Estimated by a model fitted to DFT

Crystal & Symmetry & System & Method & Fixed-charge binding energy (q = +1) [eV] \\
\hline
wurtzite GaN & P63mc & nearest-neighbor pair of Sr substituting for Ga and Ge at a Ga site & ML-HSE06 & 0.28 \\